Every entry in this file is a machine-learned estimate of what the listed functional would return, not a calculated or measured result. Some random noise has been added.

With exchange and correlation described by estimated HSE06, the binding energy for the Nb_Si substitutional defect directly beside an extra Li atom between lattice sites in SiGe (remark: all defects neutral) is 0.7 eV.
The estimated HSE06 result for the defect binding energy (pair and separate parts all uncharged, positive means bound) of the first-neighbour pair formed by the N_O substitutional defect and a single Ca atom replacing Hf in Hf0.5Zr0.5O2 in hafnia's polar orthorhombic form, with Hf and Zr in alternate (001) planes is about 0.84 eV.
Within the estimated HSE06 approximation, the neutral-interstitial binding energy for a single Pt interstitial bound to a complex of one vacancy and two In on adjoining lattice sites in Ge (Fd-3m) takes the value 2.98 eV.
When Cu occupying one Ca site next to the Au-on-Ca substitution in CaF2 (Fm-3m) is treated with estimated HSE06, the neutral complex binding energy is 1.5 eV.
With exchange and correlation described by estimated r2SCAN, the energy of segregation (dopant at the optimal interface site minus dopant in the semiconductor) for P occupying one Si site where Ta3Au (relaxed from COD 1510309) meets Si(110) (remark: an idealized interface) is about -2.18 eV.
Evaluating the association energy (energy released on pairing, with all species neutral) for a pair of adjacent defects in β-Ga2O3 comprising Be on the Ga sublattice and an extra Li atom between lattice sites with estimated HSE06 gives 3.8 eV.
The association energy (energy released on pairing, with all species neutral) that estimated HSE06 assigns to Cd substituting for W in the first coordination shell of a vacancy left by a missing W atom in monolayer WS2 is about 0.8 eV.
Question: For a monovacancy with four C substituted in its first shell in Ge (Fd-3m) after capturing an interstitial Pd atom (remark: all defects neutral), what is the interstitial trapping energy in estimated HSE06? Answer: about 2.18 eV.
System: the P_Sn substitutional defect next to one Zn atom in an interstitial position in rutile SnO2; functional: estimated HSE06; pair binding energy (neutral charge states, negative if unbound): 1.89 eV.
Property: pair binding energy (energy of the isolated neutral defects minus that of the neutral pair); system: one F atom in an interstitial position with Br at a site normally held by Ge as its nearest neighbour in SiGe (F-43m); estimated HSE06 value: about 2.7 eV.
If you need the segregation energy (negative when the best interface site is more stable than a site inside the semiconductor) for substitutional P on the Si site at the interface that Si(110) forms with Ta3Au (remark: an idealized interface), estimated r2SCAN gives -1.83 eV.
System: W(110) in contact with MoSi2(101) (molybdenum disilicide structure) across an interface containing 4.9 atoms/nm² of Cl (remark: this method has passed no lab check, and failed one on pairs that react); functional: estimated r2SCAN+rVV10; impurity-modified work of separation: about 1.4 J/m2.
Estimated HSE06 puts the association energy (energy released on pairing, with all species neutral) for a defect pair in InP with the Cl_P substitutional defect next to substitutional C on the In site at about 1.50 eV.
This section concerns an interface between Zr3Cu4Si2 (relaxed from COD 1539121) and Si(110) containing one O atom in an interstitial position (remark: an idealized interface), whose segregation energy (energy change on moving the dopant from inside the semiconductor to its most stable interface site) in estimated r2SCAN is -0.9 eV.
System: the nearest-neighbour pair of the In vacancy and Re substituting for Ga in InGaZnO4; functional: estimated HSE06; binding energy (separated minus paired, all defects neutral): 2.3 eV.
System: Cd(0001) on baddeleyite-type ZrO2(111) with Al impurities at 6.1e14 cm⁻² where the two meet (remark: this method failed a lab check: a work of adhesion's change between two substrates); functional: estimated r2SCAN+rVV10; relaxed separation energy per unit area: 1.44 J/m2.
The estimated r2SCAN value of the relaxed work of separation (cost per unit area of detaching the film, with the impurity on the more favourable face) for rock salt-type NaF(001) coated with CuAu(101), with a sheet density of 2.4e14 C atoms per cm² at the boundary (remark: not checked against measurements) is 0.08 J/m².
Within estimated HSE06, the pairing energy (isolated neutral defects minus neutral pair, positive if bound) for a single P atom replacing Mo in the first coordination shell of Ca occupying one Mo site in monolayer MoSe2 comes to 1.1 eV.
